cubic ordered Rb0.5Li0.5MgP in F-43m / ML-r2SCANh / heat of formation: -0.83 eV/atom